ML-DFT (r2SCAN) predicts that MgIrNiZn (#216) has a formation energy of -0.26 eV per atom.

ML-r2SCAN+rVV10 predicts that amorphous Sb60S29Te11 (remark: a learned potential made the glass) has a density of 5.25 g/cm³.